According to ML-r²SCAN+rVV10, TaC (110) (rock salt type) covered by Pd (111) (remark: this method failed a lab check) has a work of separation of 4.57 J/m².